Surrogate-model predictions

formula & functional & remark & W_sep [J m-2] \\
\hline
Cr3C2(101) deposited on NbO(100) & surrogate r2SCAN+rVV10 & - & 4.52 \\
Ta2Ni(110) deposited on Cr5B3(101) & surrogate r2SCAN+rVV10 & - & 5.81 \\
YGa2(11-20) deposited on NaBr(110) & surrogate r2SCAN+rVV10 & this method failed a lab check: work of separation & 0.5 \\
Ta(110) on MoB2(10−14) (rhombohedral MoB2 structure) & surrogate r2SCAN+rVV10 & this method has passed no lab check, and failed one on pairs that react & 5.45 \\
LiBr(110) deposited on BAs(110) & surrogate r2SCAN+rVV10 & - & 0.32 \\
ferroelectric orthorhombic ZrO2(210) deposited on RbI(110) & surrogate r2SCAN+rVV10 & - & 0.62 \\
Mo2C(010) deposited on Nb2GaC(0001) & surrogate r2SCAN+rVV10 & - & 5.05 \\
R-3m NiBr2(0001) on P42/nmc HfO2(100) & surrogate r2SCAN+rVV10 & - & 0.39 \\
BaAg2(112) deposited on Pb(110) & surrogate r2SCAN+rVV10 & - & 1.26 \\
Pbcn V2C(110) on Pca21 ZrO2(100) & surrogate r2SCAN+rVV10 & this method failed a lab check: work of separation & 2.81 \\
RbErS2(0001) deposited on hexagonal MoTe2(0001) & surrogate r2SCAN+rVV10 & - & 0.23 \\
Pnnm RuSb2(010) on I41/amd HfSiO4(100) & surrogate r2SCAN+rVV10 & - & 0.72 \\
SrPd5(0001) deposited on KMgF3(100) & surrogate r2SCAN+rVV10 & this method failed a lab check: work of separation & 0.65 \\
Fm-3m Al(100) on Pm-3m TbMg(110) & surrogate r2SCAN+rVV10 & - & 1.94 \\
MnBi(10-10) deposited on Fe3Al2Si4(010) & surrogate r2SCAN+rVV10 & - & 1.66 \\
PbClF(001) deposited on ZnCr2O4(100) & surrogate r2SCAN+rVV10 & - & 1.06 \\